Surrogate-model predictions

Formula & Case & Theory & Result \\
\hline
sapphire (Al2O3) & complex of Ge on the Al site and a Na atom at an interstitial site & estimated HSE06 & binding energy, neutral complex from neutral partners 3.58 eV \\
m-HfO2 & Ta_Hf-Cu_i complex & ML-HSE06 & binding energy (positive if they attract) (between neutral defects) 0.66 eV \\